Estimated by a model fitted to DFT

Within ML-estimated r2SCAN+rVV10, Ti3AlC2(0001) with a Cu3Au(110) overlayer is found to have a work per unit area to separate the interface into two free surfaces of 3.9 J/m².

BaNiO3(11-20) with a Li(100) overlayer was studied in ML-estimated r2SCAN+rVV10 (remark: this method failed a lab check: work of separation), where its work per unit area to separate the interface into two free surfaces equals 2.3 J/m².